Rough figures, taken from calculations and perturbed at random

[approximate HSE06] zinc-blende GaAs, N_As–V_As pair in the -1 charge state (remark: The lowest form's or the saddle's largest moves, in the smaller cell and then in HSE06, add up to over 0.8 Å, so HSE06's value is less sure): kinetic barrier to long-range diffusion (in all three dimensions) = 1.75 eV
[approximate HSE06] hexagonal BN, substitutional B on the N site in the first coordination shell of the H_i defect (remark: B_N–H_i(-3) may not be converged; at or just beyond a band edge in HSE06): -1/-3 level relative to the VBM = 5.75 eV